Machine-learning estimates, not calculations

- Rh2S3(100) with a ScAl3(110) overlayer: ML-predicted r2SCAN+rVV10 (remark: this method failed a lab check: work of separation) work of separation 2.45 J m-2